Estimates for ideal, clean interfaces

Within estimated r2SCAN+rVV10, R-3 Mo3Te4(11-20) deposited on I-42m Cu2HgSiTe4(103) (remark: this method failed a lab check: work of separation) is found to have a work of interfacial separation of 0.63 J/m2. Within estimated r2SCAN+rVV10, Fm-3m DyH2(111) deposited on 6H SiC(0001)B (remark: this method failed a lab check: work of separation) is found to have a work of interfacial separation of 3.32 J/m2. W(110)/MgB-terminated MgB2(10−14) was studied in estimated r2SCAN+rVV10 (remark: this method has passed no lab check, and failed one on pairs that react), where its work of separation (WoS) equals 3.38 J/m2. Fm-3m Li2S(110) deposited on Fm-3m CaSe(100) was studied in estimated r2SCAN+rVV10, where its work of interfacial separation equals 0.37 J/m2. Within estimated r2SCAN+rVV10, Ti(0001)/PbWO4(001) (remark: this method failed a lab check: a work of adhesion's change between two substrates) is found to have a work of separation (WoS) of 3.11 J/m2. Within estimated r2SCAN+rVV10, Fdd2 Ag2O3(110) deposited on R-3c CaCO3(0001) is found to have a work of interfacial separation of 1.19 J/m2. I4/mmm Mn2Au(001) deposited on Fm-3m ThN(111) was studied in estimated r2SCAN+rVV10, where its work of interfacial separation equals 2.96 J/m2. P6/mmm YCu5(0001) deposited on Pnma MoGe2(100) was studied in estimated r2SCAN+rVV10, where its work of interfacial separation equals 3.15 J/m2. P63/mmc Os(10-10) on F-43m InP(100) was studied in estimated r2SCAN+rVV10 (remark: this method failed a lab check: work of separation), where its work of interfacial separation equals 3.47 J/m2. P6/mmm ScB2(0001) deposited on R-3m SmSI(0001) was studied in estimated r2SCAN+rVV10 (remark: this method failed a lab check: work of separation), where its work of interfacial separation equals 0.98 J/m2. Pm-3m RuAl(100) on Fm-3m ScB12(100) was studied in estimated r2SCAN+rVV10, where its work of interfacial separation equals 5.82 J/m2. P6_3/mmc Re(10-10) deposited on Fm-3m PmPo(100) was studied in estimated r2SCAN+rVV10, where its work of interfacial separation equals 2.54 J/m2. Pm-3m LaCd(100) deposited on Fm-3m TiN(100) was studied in estimated r2SCAN+rVV10, where its work of interfacial separation equals 1.63 J/m2. P-3m1 Ni2In3(0001) on R-3c Cr2O3(0001) was studied in estimated r2SCAN+rVV10 (remark: this method failed a lab check: work of separation), where its work of interfacial separation equals 1.66 J/m2. Pnma PbCl2(100) deposited on Pa-3 MgSe2(100) was studied in estimated r2SCAN+rVV10, where its work of interfacial separation equals 0.46 J/m2. Pnma GdScO3(001) on Fm-3m Li2S(110) was studied in estimated r2SCAN+rVV10, where its work of interfacial separation equals 1.34 J/m2.